Within ML-HSE06 with spin–orbit coupling, the Ga$_{0.875}$In$_{0.125}$As/Ga$_{0.9375}$In$_{0.0625}$As heterojunction on a (001) GaAs substrate (remark: this method failed a lab check) is found to have a VBO (In$_{0.125}$Ga$_{0.875}$As − In$_{0.0625}$Ga$_{0.9375}$As) of 0.03 eV.

Within ML-r²SCAN with HSE06's shift, a-S$_{31}$Si$_{28}$Te$_{21}$Se$_{20}$ (remark: a learned potential made the glass; this method failed a lab check) is found to have a predicted Tauc bandgap E$_g$ of 1.63 eV.

Within ML-HSE06 with spin–orbit coupling, GaAs0.875P0.125/Al0.6875Ga0.3125As0.6875Sb0.3125 on In0.5Al0.5As(001) (remark: this method failed a lab check) is found to have a VBO (GaAs$_{0.875}$P$_{0.125}$ − Al$_{0.6875}$Ga$_{0.3125}$As$_{0.6875}$Sb$_{0.3125}$) of 0.15 eV.

Within ML-r²SCAN+rVV10, cubic cesium hexafluororhenate(IV) (Fm$\bar{3}$m) (calculated at 300 K) is found to have a k$_L$ (no isotope scattering) of 0.90 W/(m·K).